Neural-network predictions for possibly hypothetical materials (not calculations):

Hf7ZrO16 [F-43m] by ML-r2SCAN → static k value 32.4
Mg4Rh3Zn [I4/mmm], (219) facet by ML-r2SCAN → surface energy per unit area 1.55 J m⁻²
SiPS [P21] by ML-r²SCAN+rVV10 → enthalpy of formation -0.39 eV atom⁻¹
Cs3KAu2O [Immm] by ML-r2SCAN → static k value 10.4
hexagonal GaN(0001)A with a ZrB2(10-11) overlayer by ML-r²SCAN+rVV10 with HSE06 band edges (remark: this method failed a lab check) → Schottky barrier Φ_n 1.26 eV
TaB2/CdZnTe2(110) interface by ML-r2SCAN → γ_int 1.34 J m⁻²
PbSeS [P-3m1], (0001) facet by ML-r²SCAN+rVV10 → IP 6.05 eV
bilayer ReTeS by ML-r²SCAN+rVV10 (remark: this method failed a lab check) → ideal work of separation 0.334 J m⁻²
Fe2MnAl [F-43m], (110) surface by ML-r2SCAN → WF 4.62 eV
bilayer Ta2AgTe4 by ML-r²SCAN+rVV10 (remark: this method failed a lab check) → ideal work of separation 0.422 J m⁻²
V5GeN2 [Fmmm], (111) facet by ML-r2SCAN → WF 4.01 eV
Cs6K2RbLa3Br18 [P1] by ML-r²SCAN+rVV10 → hole effective mass m_h* 13.5 m0